{"formula": "Zn12Cu4Ni3AgSn2", "sg": "P3m1", "xc": "ML-DFT (r2SCAN)", "imaginary dielectric function ε_2 (interband only) at 3 eV": 14.0}
{"formula": "Ba2SrNbO6", "sg": "C2/m, monoclinic", "xc": "ML-DFT (r2SCAN)", "imaginary dielectric function ε_2 (interband only) at 3 eV": 0.192}
{"formula": "Y4O3In", "sg": "P4/mmm, tetragonal", "xc": "ML-DFT (r2SCAN)", "imaginary dielectric function ε_2 (interband only) at 3 eV": 6.42}
{"formula": "Mo2ZnSi3", "sg": "Fmmm, orthorhombic", "xc": "ML-DFT (r2SCAN)", "imaginary dielectric function ε_2 (interband only) at 3 eV": 17.2}